Machine-learning estimates, not calculations

ML-hybrid DFT (HSE06) predicts that the strontium-boron pair (SrHf–BHf) in monoclinic hafnium(IV) oxide (remark: shallow levels aren't counted) has a transition level (-/3-) below E_c of 3.69 eV. estimated hybrid DFT (HSE06) predicts that the tin-boron pair (SnC–BC) in 4H-carborundum (remark: shallow levels aren't counted) has a double donor level (2+/+) below E_c of 2.98 eV. ML-hybrid DFT (HSE06) gives the oxygen-strontium pair (O_{i}–Sr_{Zr}) in monoclinic zirconium(IV) oxide [P21/c, No. 14] (remark: shallow levels aren't counted) a transition level (2-/4-) below E_c of 2.35 eV. ML-predicted hybrid DFT (HSE06) gives Au on Si's site next to Pd on Si's site in diamond cubic Si [Fd-3m] (remark: shallow levels aren't counted) a double acceptor level (-/2-) below E_c of 0.06 eV. surrogate hybrid DFT (HSE06) predicts that a vacancy of Ga next to interstitial Ni in zinc-blende GaAs [F-43m] (remark: shallow levels aren't counted) has a donor level (+/0) below E_c of 1.33 eV. ML-hybrid DFT (HSE06) predicts that the zirconium-silicon pair (ZrGe–SiGe) in hexagonal germanium(IV) oxide (remark: shallow levels aren't counted) has a donor level (+/0) below E_c of 5.08 eV. ML-hybrid DFT (HSE06) predicts that the tin-lutetium pair (SnSi–LuSi) in α-quartz silicon(IV) oxide [P3221, No. 154] (remark: shallow levels aren't counted) has a donor level (+/0) below E_c of 6.86 eV. estimated hybrid DFT (HSE06) predicts that the vacancy-tantalum pair (VSc–TaSc) in cubic scandium sesquioxide [Ia-3, No. 206] (remark: shallow levels aren't counted) has a triple donor level (3+/2+) below E_c of 5.38 eV. ML-predicted hybrid DFT (HSE06) gives the potassium-iron pair (K_{i}–Fe_{Ga}) in β-gallium sesquioxide [C2/m, No. 12] (remark: shallow levels aren't counted) a donor level (+/0) below E_c of 0.99 eV. ML-estimated hybrid DFT (HSE06) gives the antimony-silver pair (SbGe–AgGe) in α-germanium (remark: shallow levels aren't counted) an acceptor level (0/-) below E_c of 0.45 eV. surrogate hybrid DFT (HSE06) predicts that the tin-hafnium pair (SnAl–HfAl) in wurtzite aluminium nitride [P63mc, No. 186] (remark: shallow levels aren't counted) has an acceptor level (0/-) below E_c of 0.72 eV. surrogate hybrid DFT (HSE06) gives the vacancy-tantalum pair (VP–TaIn) in zinc-blende indium monophosphide (remark: shallow levels aren't counted) an acceptor level (0/-) below E_c of 0.05 eV.